Surrogate-model predictions

Within estimated HSE06, substitutional gold paired with substitutional phosphorus in Ge is found to have a binding energy (positive if they attract) (between neutral defects) of 1.23 eV. Within ML-estimated HSE06, substitutional antimony on the hafnium site paired with substitutional scandium on the hafnium site in HfZrO4 [Pc] (long-range-ordered alloy) is found to have a binding energy (positive if they attract) (Sb_Hf(-1) + Sc_Hf(-1) → Sb_Hf–Sc_Hf(-2)) of -0.04 eV. Substitutional niobium on the silicon site paired with an oxygen monovacancy in Si2N2O [Cmc21] was studied in estimated HSE06, where its binding energy (positive if they attract) (Nb_Si(+1) + v_O(+2) → Nb_Si–v_O(+3)) equals -0.6 eV. Substitutional strontium on the silicon site paired with the hydrogen interstitial in alpha-quartz SiO2 was studied in ML-predicted HSE06, where its binding energy (positive if they attract) (between neutral defects) equals 6.11 eV.